BaEr3Ni7Si7 (space group P4/nmm)
functional: ML-r²SCAN
remark: 4f levels left out
predicted band gap: 0.00 eV

CsCaScF6 (space group Imma)
functional: ML-r²SCAN
formation energy: -3.92 eV per atom

Pd3Sn contact to Ge(110)
functional: ML-r2SCAN with HSE06 band edges
remark: this method failed a lab check
electron barrier: 0.58 eV

β-Al0.25In0.25Ga1.5O3/β-Al1.25In0.5Ga0.25O3 interface, strained to β-Al0.25Ga1.75O3 (010)
functional: an ML model of a dielectric-dependent hybrid+SOC
remark: this method failed a lab check
hole barrier from the first layer into the second: 0.15 eV

Au2Ga3Al (space group P-4m2), (100) surface
functional: ML-r²SCAN
work function: 4.60 eV

PdPtBi4(100) surface (space group P4/mmm)
functional: an ML model of the study of adsorption in HSE06+D4 (starting from r2SCAN's structures)
adsorption energy of CH3 by HSE06+D4: 1.06 eV

Hf2ZrFe6Te12 (space group P42/mnm)
functional: ML-r2SCAN+rVV10
mean electron effective mass: 1.72 electron masses

amorphous Si/W-doped ZnO (15 cation % Si and 8 cation % W)
functional: ML-r²SCAN
remark: a learned potential made the glass
static dielectric constant: 11.7

Bi3In3Mo2Se13 (space group P312), (0001) surface
functional: ML-r2SCAN+rVV10
ionization potential: 5.54 eV

Sr3Sb2O7 (space group I4/mmm)
functional: ML-HSE06
predicted band gap: 0.00 eV

Ba2AuZn (space group Amm2)
functional: ML-r²SCAN
bulk modulus: 24.2 GPa

ThGeSe3(001) surface (space group P21/m)
functional: an ML model of the study of adsorption in HSE06+D4 (starting from r2SCAN's structures)
adsorption energy of H by HSE06+D4: 1.03 eV

HgxCd1−xTe (x = 0.5)/CdSe1−xTex (x = 0.4375) interface, strained to CdTe (001)
functional: ML-HSE06+SOC
remark: this method failed a lab check
electron barrier from the first layer into the second: 0.22 eV

VIrTe4 (2L)
functional: ML-r2SCAN+rVV10
remark: this method failed a lab check
work of separation: 0.413 J/m²

a-Nb0.6Hf0.4O1.67N0.42/4H-SiC gate stack
functional: ML-r2SCAN with hybrid band edges
remark: a learned potential made the glass; this method failed a lab check
electron barrier: -0.58 eV

SrHf2As(001) surface (space group Cmcm)
functional: ML-r²SCAN
surface energy: 0.98 J/m²